ML-r²SCAN predicts that a (10-17) slab of KPa2TiP4 (potassium protactinium titanium phosphide) (R-3m, rhombohedral) has a work function of 3.23 eV.
ML-r²SCAN+rVV10 predicts that Ge4Te (Cmcm, orthorhombic) has a bulk modulus of 45.2 GPa.
ML-HSE06 + SOC gives In0.6875Ga0.3125P/Si0.625Ge0.375 on Si0.25Ge0.75(001) (remark: this method failed a lab check) an electron barrier from the first layer into the second of -0.29 eV.
ML-r²SCAN predicts that amorphous Al2O3 covered by largely disordered FeLu (remark: a learned potential made the glass; this method failed a lab check) has an effective work function of 3.34 eV.